# Neural-network predictions (not first-principles results)

Within ML-HSE06, MnAlO3 (P-1) is found to have an electronic permittivity of 4.36.